Approximate values from a learned model for known or invented materials (not simulated directly).

ML-r2SCAN meta-GGA gives Y3PS2 (space group Immm) a bare plasma frequency ω_pl of 5.38 eV.
ML-r2SCAN meta-GGA gives crystalline Zr3NbN4/SiO2 (remark: a learned potential made the glass) a work of adhesion W_ad for rigid separation of 1.16 J m-2.
ML-HSE06 hybrid DFT gives a substitutional La impurity at the Ca site (LaCa) in BaCa3(CO3)4 (space group R32) (remark: further charges may be stable) a transition level ε(0/−1) measured from the VBM of 5.45 eV.
ML-r2SCAN meta-GGA predicts that Al6In2Ga4Co3Pd (space group P4/mmm) has a bare plasma frequency ω_pl of 4.32 eV.
ML-r²SCAN+rVV10 predicts that CsVOCl4 (space group C2) has a valence-band hole effective mass of 4.1 m_e.
ML-HSE06 hybrid DFT predicts that CaBiZnVO6 (space group Pnma) has an electronic part of the relative permittivity (ε_el) of 3.98.
ML-r²SCAN+rVV10 with HSE06 band edges predicts that a Ni(111) (Fm-3m)/Li2Te(111) (Fm-3m) stack (remark: this method failed a lab check) has a Schottky barrier to the conduction band of 0.84 eV.
ML-HSE06 hybrid DFT gives Sc2CdHgTe2S3 (space group Cm) an electronic part of the relative permittivity (ε_el) of 7.87.
ML-HSE06 hybrid DFT predicts that Rb3UPb3S7 (space group C2/m) has a predicted bandgap energy of 2.21 eV.
ML-r2SCAN meta-GGA predicts that KH6(111) surface (space group Pm-3m) has a surface energy of 0.16 J m-2.
ML-r²SCAN+U predicts that FeGa6CrO12 (space group C2/c) has a valence-band hole effective mass of 11.1 m_e.
ML-r2SCAN meta-GGA gives MgAl2Si2(01-12) surface (space group P-3m1) a surface energy of 0.80 J m-2.